| compound | method | remark | work of separation [J/m²] |
|---|---|---|---|
| hexagonal TaB₂(101̄1)/cubic InSb(110) | ML-r²SCAN+rVV10 | this method failed a lab check | 1.1 |